Estimates from a network trained on simulations for known or invented materials (not simulated directly):

When Mo with Ru in solid solution (400 K) is calculated with ML-r²SCAN, the ΔG<sub>seg</sub> at grain boundaries is -0.99 eV. When Al with Nb in solid solution (900 K) is calculated with ML-r²SCAN, the ΔG<sub>seg</sub> at grain boundaries is -0.36 eV. We ran ML-r²SCAN on W with Tl in solid solution (800 K) and found that its ΔG<sub>seg</sub> at grain boundaries is -1.86 eV. When Au with Ni in solid solution (900 K) is calculated with ML-r²SCAN, the ΔG<sub>seg</sub> at grain boundaries is -0.18 eV. When Ta with Tc in solid solution (500 K) is calculated with ML-r²SCAN, the ΔG<sub>seg</sub> at grain boundaries is -0.20 eV. When Cu with Mg in solid solution (850 K) is calculated with ML-r²SCAN, the ΔG<sub>seg</sub> at grain boundaries is -0.44 eV. When Ca in Ni at 400 K is calculated with ML-r²SCAN, the ΔG<sub>seg</sub> at grain boundaries is -1.65 eV. We ran ML-r²SCAN on Sn-doped hcp-Co at 400 K and found that its ΔG<sub>seg</sub> at grain boundaries is -0.58 eV. When Mo with Nb in solid solution (400 K) is calculated with ML-r²SCAN, the ΔG<sub>seg</sub> at grain boundaries is -0.19 eV. When Ag with Se in solid solution (500 K) is calculated with ML-r²SCAN, the ΔG<sub>seg</sub> at grain boundaries is -0.34 eV. When H in Ag at 700 K is calculated with ML-r²SCAN, the ΔG<sub>seg</sub> at grain boundaries is 0.01 eV. We ran ML-r²SCAN on Ta with Ti in solid solution (400 K) and found that its ΔG<sub>seg</sub> at grain boundaries is -0.41 eV. We ran ML-r²SCAN on Au with Mn in solid solution (650 K) and found that its ΔG<sub>seg</sub> at grain boundaries is -0.05 eV. When F in Cu at 500 K is calculated with ML-r²SCAN, the ΔG<sub>seg</sub> at grain boundaries is -0.97 eV. When Pd with Ru in solid solution (550 K) is calculated with ML-r²SCAN, the ΔG<sub>seg</sub> at grain boundaries is -0.17 eV. When Co with Ba in solid solution (600 K) is calculated with ML-r²SCAN, the ΔG<sub>seg</sub> at grain boundaries is -2.21 eV. When Ti with Br in solid solution (700 K) is calculated with ML-r²SCAN, the ΔG<sub>seg</sub> at grain boundaries is -0.53 eV. When Ir with Be in solid solution (550 K) is calculated with ML-r²SCAN, the ΔG<sub>seg</sub> at grain boundaries is -0.68 eV. When Ga in Pt at 550 K is calculated with ML-r²SCAN, the ΔG<sub>seg</sub> at grain boundaries is -0.11 eV. When Pd in Al at 550 K is calculated with ML-r²SCAN, the ΔG<sub>seg</sub> at grain boundaries is -0.38 eV. When Cr in Cu at 400 K is calculated with ML-r²SCAN, the ΔG<sub>seg</sub> at grain boundaries is -0.32 eV. When Sn in Mo at 550 K is calculated with ML-r²SCAN, the ΔG<sub>seg</sub> at grain boundaries is -0.93 eV. When Ag with Cr in solid solution (400 K) is calculated with ML-r²SCAN, the ΔG<sub>seg</sub> at grain boundaries is -0.04 eV. When Tc in Au at 400 K is calculated with ML-r²SCAN, the ΔG<sub>seg</sub> at grain boundaries is -0.12 eV.